formula	symmetry	functional	result
cubic NaCl (100)/rhombohedral Al2O3 (11-23), coincidence cell 2	-	ML-r2SCAN+rVV10 with HSE06 band edges	band offset VBM(NaCl) − VBM(Al2O3) -0.4 eV
LaCu2In2(023) slab	C2/m	ML-r2SCAN meta-GGA	electron work function 3.8 eV
CuZnC	P63/mmc	ML-r2SCAN meta-GGA	K0 151 GPa
Ca5Nd2O8	Immm	ML-r2SCAN meta-GGA	rigidity modulus 64 GPa